# Values estimated by a neural network for known or invented materials (not simulated directly)

[ML-r²SCAN] Ir1 Mg1 Ni6 U1 in P42nm: specific heat capacity at constant volume cV (T = 298 K) = 0.26 kJ/(kg K)
[ML-r²SCAN] As2 Ba1 Mg4 Sn1 in Cmcm: specific heat capacity at constant volume cV (T = 298 K) = 0.37 kJ/(kg K)
[ML-r²SCAN] YMgPO in R-3m: specific heat capacity at constant volume cV (T = 298 K) = 0.54 kJ/(kg K)
[ML-r2SCAN+U] Nb3Sn3Bi2RuO18 in P2: specific heat capacity at constant volume cV (T = 298 K) = 0.36 kJ/(kg K)